# Output of a DFT surrogate for known or invented materials

* Au$_{5}$Sn on ZnO(0001): ML-DFT (r2SCAN) interface energy E$_{int}$ 0.51 J/m2
* Sm on AlN(0001): ML-DFT (r2SCAN) interface energy E$_{int}$ 0.49 J/m2
* ZrTe$_{3}$ on GaN(10$\bar{1}$0): ML-DFT (r2SCAN) interface energy E$_{int}$ 1.16 J/m2
* WGe$_{2}$ on ZnTe(001): ML-DFT (r2SCAN) interface energy E$_{int}$ 1.43 J/m2
* WB on BAs(001): ML-DFT (r2SCAN) interface energy E$_{int}$ 2.00 J/m2
* Hf$_{2}$Cu on 4H-SiC(000$\bar{1}$): ML-DFT (r2SCAN) interface energy E$_{int}$ 0.98 J/m2
* PdZn on ZnSe(110): ML-DFT (r2SCAN) interface energy E$_{int}$ 1.21 J/m2
* CoGa$_{3}$ on Si(001), with interfacial N: ML-DFT (r2SCAN) interface energy E$_{int}$ 0.66 J/m2
* MoSi2 on AlSb(110): ML-DFT (r2SCAN) interface energy E$_{int}$ 1.83 J/m2
* IrSi on β-Ga$_{2}$O$_{3}$(010): ML-DFT (r2SCAN) interface energy E$_{int}$ 1.33 J/m2
* La$_{2}$Ni$_{3}$ on BP(001): ML-DFT (r2SCAN) interface energy E$_{int}$ -0.65 J/m2
* PtSn$_{4}$ on diamond(001): ML-DFT (r2SCAN) interface energy E$_{int}$ 4.25 J/m2
* Nb$_{3}$Ga on Si(110), with interfacial Ga: ML-DFT (r2SCAN) interface energy E$_{int}$ 0.27 J/m2
* SrVO$_{3}$ on β-Ga$_{2}$O$_{3}$($\bar{2}$01): ML-DFT (r2SCAN) interface energy E$_{int}$ 0.30 J/m2
* Zr2Ag on O-terminated diamond(111): ML-DFT (r2SCAN) interface energy E$_{int}$ -6.30 J/m2
* TaB on BeTe(001): ML-DFT (r2SCAN) interface energy E$_{int}$ 2.31 J/m2
* W$_{2}$B on ZnO(10$\bar{1}$0): ML-DFT (r2SCAN) interface energy E$_{int}$ 2.15 J/m2
* ScIn3 on In2AsP(001): ML-DFT (r2SCAN) interface energy E$_{int}$ 0.19 J/m2
* Ti2In5 on ZnSe(110): ML-DFT (r2SCAN) interface energy E$_{int}$ 0.57 J/m2
* Ag on AlP(001): ML-DFT (r2SCAN) interface energy E$_{int}$ 1.10 J/m2
* Gd3Si5 on CdZnTe2(001): ML-DFT (r2SCAN) interface energy E$_{int}$ -0.07 J/m2
* MnCoSi on ZnO(000$\bar{1}$): ML-DFT (r2SCAN) interface energy E$_{int}$ 2.11 J/m2
* TiFe$_{2}$ on Ge(110): ML-DFT (r2SCAN) interface energy E$_{int}$ 1.72 J/m2
* ErAs on InGaAs2(110): ML-DFT (r2SCAN) interface energy E$_{int}$ 0.69 J/m2
* Re2P on Ge(111): ML-DFT (r2SCAN) interface energy E$_{int}$ 1.37 J/m2
* RhO$_{2}$ on 6H-SiC(0001): ML-DFT (r2SCAN) interface energy E$_{int}$ -4.77 J/m2
* Ta$_{5}$Si$_{3}$ on AlGaSb$_{2}$(001): ML-DFT (r2SCAN) interface energy E$_{int}$ 1.39 J/m2
* PdSn on α-Ga2O3(0001): ML-DFT (r2SCAN) interface energy E$_{int}$ 1.46 J/m2
* RuGa on BeTe(110): ML-DFT (r2SCAN) interface energy E$_{int}$ 0.85 J/m2
* LaSi on diamond(111): ML-DFT (r2SCAN) interface energy E$_{int}$ 3.02 J/m2
* Mg on 6H-SiC(000$\bar{1}$): ML-DFT (r2SCAN) interface energy E$_{int}$ 1.08 J/m2
* NbCr$_{2}$ on AlSb(001): ML-DFT (r2SCAN) interface energy E$_{int}$ 0.88 J/m2